Machine-learning estimates, not calculations

formula; functional; work of interfacial separation [J m-2]
cubic CoSi2 (110) grown on orthorhombic ScSi (111); ML-estimated r2SCAN+rVV10; 2.77